Neural-network predictions for known or invented materials (not first-principles results).

When SrCaSi (Pnma) is calculated with ML-r2SCAN (remark: without LO-TO splitting), the maximum zone-center phonon frequency (no LO-TO splitting) is 245 cm⁻¹.